ML-r²SCAN predicts that BaZnO₂ (Pnma, orthorhombic) has a r2SCAN electronic dielectric constant of 4.03.

ML-PBEsol with spin–orbit coupling gives ScZnSn (P6₃/mmc, hexagonal) an intrinsic resistivity at 300 K of 27.3 μΩ-cm.

ML-r2SCAN+rVV10 with HSE06 band edges gives the cubic LiCl(100)/rhombohedral MgAl₂Se₄(0001) interface, fit 2 a valence band step from MgAl₂Se₄ to LiCl of -2.46 eV.

ML-HSE06 gives amorphous Si43Ta31Rh26 oxynitride with 7% N (remark: a learned potential made the glass) an estimated gap with tail states of 3.96 eV.